Machine-learning estimates, not calculations

## Be(0001) on BaWO4(001) (scheelite structure)
ML-estimated r2SCAN+rVV10 results
remark: this method failed a lab check: a work of adhesion's change between two substrates
interfacial work of separation: 0.5 J m⁻²